ML-HSE06+D3 predicts that PtNbAl (Pbca) has a volumetric mass density of 11 g/cm³.